At the ML-DFT (r2SCAN) level, the (111) surface of CsNa2AgO2 (space group I4mm) (from the bulk band edges) shows an E<sub>vac</sub> − E<sub>VBM</sub> of 2.5 eV. At the ML-DFT (r2SCAN) level, the (010) surface of SmSnO<sub>3</sub>Cl (space group C2/m, No. 12) (from the bulk band edges) (remark: 4f levels left out) shows an E<sub>vac</sub> − E<sub>VBM</sub> of 7.2 eV. According to ML-hybrid DFT (HSE06), the (110) surface of Ge<sub>2</sub>Cl<sub>5</sub> (space group P-1, No. 2) (from the bulk band edges) has an E<sub>vac</sub> − E<sub>VBM</sub> of 7.8 eV. According to ML-DFT (r2SCAN), the (1-11) surface of Cs2Cr2O(PO4)2 (space group P-1) (from the bulk band edges) has an E<sub>vac</sub> − E<sub>VBM</sub> of 4.7 eV. At the ML-r²SCAN+U level, the (210) surface of Mg<sub>30</sub>MnFeO<sub>32</sub> (space group P4/mmm, No. 123) (from the bulk band edges) shows an E<sub>vac</sub> − E<sub>VBM</sub> of 3.7 eV. According to ML-DFT (r2SCAN), the (100) surface of SrWO<sub>4</sub> (space group Cmcm, No. 63) (from the bulk band edges) has an E<sub>vac</sub> − E<sub>VBM</sub> of 6.5 eV. At the ML-DFT (r2SCAN) level, the (11-23) surface of CsNaTcF<sub>6</sub> (space group P-31c, No. 163) (from the bulk band edges) shows an E<sub>vac</sub> − E<sub>VBM</sub> of 6.3 eV. At the ML-DFT (r2SCAN) level, the (101) surface of Rb<sub>2</sub>KZrOF<sub>5</sub> (space group I4mm, No. 107) (from the bulk band edges) shows an E<sub>vac</sub> − E<sub>VBM</sub> of 5.1 eV. At the ML-hybrid DFT (HSE06) level, the (100) surface of Hg2GeTe4 (space group I-4) (from the bulk band edges) shows an E<sub>vac</sub> − E<sub>VBM</sub> of 5.3 eV. At the ML-DFT (r2SCAN) level, the (101) surface of BaCu2V2O8 (space group I-42d) (from the bulk band edges) shows an E<sub>vac</sub> − E<sub>VBM</sub> of 5.8 eV. At the ML-r²SCAN+U level, the (11-26) surface of CaMn(SO4)2 (space group R-3) (from the bulk band edges) shows an E<sub>vac</sub> − E<sub>VBM</sub> of 7.4 eV. According to ML-hybrid DFT (HSE06), the (312) surface of Li<sub>3</sub>AlVO<sub>6</sub> (space group P2<sub>1</sub>3, No. 198) (from the bulk band edges) has an E<sub>vac</sub> − E<sub>VBM</sub> of 7.6 eV. At the ML-hybrid DFT (HSE06) level, the (010) surface of SrTiTeO<sub>5</sub> (space group Cm, No. 8) (from the bulk band edges) shows an E<sub>vac</sub> − E<sub>VBM</sub> of 6.9 eV. At the ML-DFT (r2SCAN) level, the (010) surface plane of C6H6NO8PrS (space group P-1, No. 2) (from the bulk band edges) (remark: 4f levels left out) shows an E<sub>vac</sub> − E<sub>VBM</sub> of 6.7 eV. At the ML-hybrid DFT (HSE06) level, the (100) surface of Mg<sub>4</sub>VN<sub>4</sub> (space group P-1, No. 2) (from the bulk band edges) shows an E<sub>vac</sub> − E<sub>VBM</sub> of 3.6 eV. At the ML-DFT (r2SCAN) level, the (010) surface of PbSn3Mo4O16 (space group Pm) (from the bulk band edges) shows an E<sub>vac</sub> − E<sub>VBM</sub> of 6.8 eV. According to ML-hybrid DFT (HSE06), the (010) surface of BaTi<sub>2</sub>O<sub>5</sub> (space group C2/m, No. 12) (from the bulk band edges) has an E<sub>vac</sub> − E<sub>VBM</sub> of 6.2 eV. At the ML-DFT (r2SCAN) level, the (011) surface of La<sub>3</sub>O<sub>2</sub>F<sub>5</sub> (space group Pnma, No. 62) (from the bulk band edges) shows an E<sub>vac</sub> − E<sub>VBM</sub> of 6.2 eV. According to ML-hybrid DFT (HSE06), the (010) surface of KB<sub>4</sub>CN<sub>3</sub> (space group Pmm2, No. 25) (from the bulk band edges) has an E<sub>vac</sub> − E<sub>VBM</sub> of 1.9 eV. At the ML-DFT (r2SCAN) level, the (114) surface of Rb3AuH6 (space group I4/mmm) (from the bulk band edges) shows an E<sub>vac</sub> − E<sub>VBM</sub> of 4.2 eV. At the ML-hybrid DFT (HSE06) level, the (010) surface of EuH<sub>2</sub>P<sub>2</sub>O<sub>7</sub> (space group C2/c, No. 15) (from the bulk band edges) shows an E<sub>vac</sub> − E<sub>VBM</sub> of 5.0 eV. At the ML-hybrid DFT (HSE06) level, the (11-20) surface of Sr<sub>3</sub>YP<sub>3</sub> (space group R3m, No. 160) (from the bulk band edges) shows an E<sub>vac</sub> − E<sub>VBM</sub> of 3.3 eV. At the ML-DFT (r2SCAN) level, the (102) surface of BaWO4 (space group Pbcm) (from the bulk band edges) shows an E<sub>vac</sub> − E<sub>VBM</sub> of 6.9 eV. At the ML-r²SCAN+U level, the (10-1) surface of BaMnF<sub>5</sub> (space group P-1, No. 2) (from the bulk band edges) shows an E<sub>vac</sub> − E<sub>VBM</sub> of 6.8 eV.